# Output of a DFT surrogate for known or invented materials (not simulated directly)

Crystal, Symmetry, System, Method, Remark, Result
hexagonal magnesium, "P6₃/mmc, #194", "neutral single vacancy, Mg-rich", ML-r2SCAN meta-GGA, -, formation energy E_f 0.85 eV
tetragonal HgIn₂Te₄, "P4₂/ncm, #138", "Pd dopant on an In site, in the growth that favours it most", ML-r²SCAN+rVV10 with HSE06 band edges, further charges may be stable, defect formation energy E^f for a mid-gap Fermi level 1.47 eV